| formula | space group | system | theory | result |
|---|---|---|---|---|
| MnO₁₂P₃TiZn | Cc | - | ML-r2SCAN+U | hydrostatic bulk modulus 135 GPa |
| GeMg₂O₄ | P4₁22 | for T = 300 K | ML-DFT-r2SCAN | lattice thermal conductivity (c) 21 W/(m K) |
| Br₆CdKSc | P3̄1c | - | ML-r2SCAN+rVV10 shifted to the HSE06 gap | efficiency of an ideal solar cell 0.5 μm thick by direct absorption 0 % |
| MnO₆Si₂Zn | C2/c | - | ML-r2SCAN+U | Debye temperature of the mean phonon frequency 884 K |